Surrogate-model predictions

| Crystal | Space group | Case | Functional | Remark | Result |
|---|---|---|---|---|---|
| alpha-quartz GeO2 | P3121 | B in place of one Ge atom next to Mo on the Ge site | ML-predicted HSE06 | shallow levels aren't counted | +2/+1 level, VBM-referenced 0.15 eV |
| 3C-SiC | - | Sr at a C site beside a Ge_Si substitution | estimated HSE06 | shallow levels aren't counted | +1/0 ionization level above the VBM 1.07 eV |
| zircon-type ZrSiO4 | - | As on O's site next to a vacancy of Si | ML-estimated HSE06 | shallow levels aren't counted | ε(+3/+1) referenced to the valence band edge 1.99 eV |
| MgO | Fm-3m | P on Mg's site next to Ti on Mg's site | surrogate HSE06 | shallow levels aren't counted | ε(+1/0) referenced to the valence band edge 4.89 eV |
| m-ZrO2 | - | vacancy left by a missing Zr atom directly beside Be on the Zr sublattice | ML-estimated HSE06 | shallow levels aren't counted | thermodynamic charge transition level (-1/-2) from the valence band 1.66 eV |
| monoclinic HfO2 | - | nearest-neighbor pair of C in place of one O atom and As replacing a Hf atom | ML-HSE06 | shallow levels aren't counted | position of the +5/+3 level above the VBM 2.06 eV |
| alpha-SnO | P4/nmm | complex of a manganese interstitial and a Sn_i interstitial | ML-HSE06 | shallow levels aren't counted | +3/+1 thermodynamic level (from VBM) 0.24 eV |
| wurtzite AlN | - | Si at a site normally held by Al paired with substitutional Fe on the Al site at nearest-neighbour distance | ML-predicted HSE06 | shallow levels aren't counted | position of the +1/0 level above the VBM 2.74 eV |
| β-Ga2O3 | - | Ca_Ga-Mg_Ga pair | estimated HSE06 | shallow levels aren't counted | location of ε(-1/-2) above the valence band edge 1.47 eV |
| bixbyite In2O3 | - | Ti at a site normally held by In and Ni substituting for In on neighbouring sites | ML-predicted HSE06 | shallow levels aren't counted | +1/0 level, VBM-referenced 0.9 eV |
| rhombohedral LaAlO3 | - | substitutional gallium on the aluminum sublattice paired with an Y_La substitution | ML-predicted HSE06 | shallow levels aren't counted | transition level above valence band (+2/+1) 0.05 eV |
| bulk 2H-WS2 | - | Mg_W-Zr_W pair | surrogate HSE06 | shallow levels aren't counted | transition level above valence band (0/-1) 0.09 eV |
| α-quartz SiO2 | P3221 | Sb on Si's site next to interstitial Cu | surrogate HSE06 | shallow levels aren't counted | transition level above valence band (0/-2) 6.75 eV |
| C | Fd-3m | Fe_C substitution paired with an O interstitial | ML-predicted HSE06 | shallow levels aren't counted | E(0/-1) − E_VBM 3.64 eV |
| wurtzite GaN | - | substitutional rhenium on the gallium sublattice beside indium in place of one gallium atom | ML-HSE06 | shallow levels aren't counted | location of ε(0/-1) above the valence band edge 3.04 eV |
| fluorite CaF2 | - | nearest-neighbor pair of Sr on the Ca site and Hf on the Ca site | surrogate HSE06 | shallow levels aren't counted | transition level above valence band (+1/0) 7.9 eV |
| diamond cubic Si | Fd-3m | extra Fe atom between lattice sites immediately neighbouring substitutional Pd on the Si site | ML-predicted HSE06 | shallow levels aren't counted | transition level above valence band (0/-1) 0.95 eV |
| α-Al2O3 | - | nearest-neighbor pair of an extra, interstitial H atom and substitutional Nb on the Al sublattice | estimated HSE06 | shallow levels aren't counted | E(+1/0) − E_VBM 4.7 eV |
| rutile TiO2 | P42/mnm | Mg_Ti-Te_O pair | surrogate HSE06 | shallow levels aren't counted | ε(0/-2) referenced to the valence band edge 1.61 eV |
| c-BAs | - | Nb on the B sublattice next to an empty As lattice site | ML-estimated HSE06 | shallow levels aren't counted | transition level above valence band (+1/0) 0.79 eV |
| CuAu-I ordered InGaAs2 | P-4m2 | tantalum atom occupying a gallium site beside an arsenic atom occupying a gallium site, an ordered alloy | estimated HSE06 | shallow levels aren't counted | E(+2/+1) − E_VBM 0.42 eV |
| germanium | - | Co in place of one Ge atom beside Bi substituting for Ge | ML-predicted HSE06 | shallow levels aren't counted | +1/0 ionization level above the VBM 0.12 eV |
| rutile SnO2 | P42/mnm | nearest-neighbor pair of a F atom at an interstitial site and W in place of one Sn atom | ML-HSE06 | shallow levels aren't counted | E(+2/+1) − E_VBM 0.12 eV |
| HfZrO4 | Pc | substitutional Ag on the Hf sublattice next to a Li_Zr substitution, an ordered alloy | estimated HSE06 | shallow levels aren't counted | ε(-1/-2) − E_V 1.27 eV |